Values estimated by a neural network for known or invented materials (not first-principles results)

ML-r2SCAN meta-GGA predicts that V2Si4Ni5Ir7Rh2 [P-6] has a plasma frequency of 2.1 eV.
ML-r2SCANh predicts that orthorhombic gallium ferrite (FeGaO₃) [Pcca, no. 54] has an electronic permittivity of 4.4.